Formula, Symmetry, Theory, Cohesive energy [eV/atom]
tantalum aluminum carbide Ta5Al2C3, #166, ML-r2SCAN meta-GGA, 7.59
Zr2Al2CuBRh3, R-3m, ML-r2SCAN meta-GGA, 5.79